Estimated by a model fitted to DFT

Formula	Method	Remark	Ideal work of separation [J/m²]
P6₃/mcm Zr₅Si₃(0001)/R3̄m TlErS₂(0001) junction	surrogate r²SCAN+rVV10	this method failed a lab check: work of separation	1.59
Cmc2₁ MoP₂(010)/P3̄m1 MgI₂(011̄1) junction	surrogate r²SCAN+rVV10	this method failed a lab check: work of separation	0.28
Im3̄m V(100)/P2₁2₁2 Pd₇Se₄(010) junction	surrogate r²SCAN+rVV10	-	4.29
Rh(111)/AlF₃(112̄0) (rhombohedral trifluoride type) interface	surrogate r²SCAN+rVV10	this method failed a lab check: a work of adhesion's change between two substrates	0.3
Pm3̄m HfRu(111)/Fd3̄m TiW(111) [bcc (111)] junction	surrogate r²SCAN+rVV10	-	6.89
P6₃/mmc Tc(101̄1)/C2/m MgV₂O₆(001) junction	surrogate r²SCAN+rVV10	this method failed a lab check: work of separation	1.84
P63/mmc Hf2S(0001) on Pm-3m HfIr3(100)	surrogate r²SCAN+rVV10	-	6.67
Fm3̄m Co₂FeAl(100)/Pm3̄m TmMg(100) junction	surrogate r²SCAN+rVV10	-	3.66
P2₁/c MoO₂(010)/I4/mmm In(101) junction	surrogate r²SCAN+rVV10	-	0.71
F4̄3m InP(110)/Pnma LaInO₃(100) junction	surrogate r²SCAN+rVV10	-	1.31
Fddd TiGe₂(111)/P4/mbm RbAlF₄(100) junction	surrogate r²SCAN+rVV10	this method failed a lab check: work of separation	0.29
Fd3̄m Ge(100)/Fm3̄m KF(100) junction	surrogate r²SCAN+rVV10	-	0.22
Ir(001) on MgO(110) (rock salt structure)	surrogate r²SCAN+rVV10	this method failed a lab check: a work of adhesion's change between two substrates	2.12
Ir(001)/HfO₂(100) (polar orthorhombic hafnia structure) interface	surrogate r²SCAN+rVV10	this method failed a lab check: a work of adhesion's change between two substrates	1.98
P6/mmm YbSi2(11-21) on I4/mmm SrO2(001)	surrogate r²SCAN+rVV10	this method failed a lab check: work of separation	2.22
Fm3̄m Pb(100)/I4/mmm WSi₂(101) junction	surrogate r²SCAN+rVV10	-	1.44
Fm3̄m Tl₂PtCl₆(110)/P4/nmm BaHI(001) junction	surrogate r²SCAN+rVV10	-	0.27
Fm3̄m YP(100)/Fm3̄m Ir(111) junction	surrogate r²SCAN+rVV10	-	2.96
R3̄c Zr₃O(101̄1)/I4/mcm CoSn₂(101) junction	surrogate r²SCAN+rVV10	-	2.62
P6₃/mmc C(0001)/P3̄m1 MgBe₂N₂(0001) junction	surrogate r²SCAN+rVV10	this method failed a lab check: work of separation	0.4
Pm3̄m FeRh(110)/Pm3̄m Ni₃Ge(110) junction	surrogate r²SCAN+rVV10	-	4.55
P4/mmm CuAu(001)/I4/mmm TaNi₂(112) junction	surrogate r²SCAN+rVV10	-	4.1
C2/m CuAl(10-1) on P4/mmm CuAu(101)	surrogate r²SCAN+rVV10	-	2.77
Pnma PdSi(011)/R3̄m Sr₃P₂O₈(011̄2) junction	surrogate r²SCAN+rVV10	this method failed a lab check: work of separation	1.08